A fitted model's guesses for possibly hypothetical materials (not first-principles results):

We ran ML-r2SCAN on LaPtGa3 intermetallic (I4mm, no. 107) and found that its stiffness coefficient c33 is 149 GPa. We ran ML-r2SCAN on AlBa21Ga6In21Zn14 (Cm, no. 8) and found that its spectral extent of optical hyperbolicity is 0.00 eV.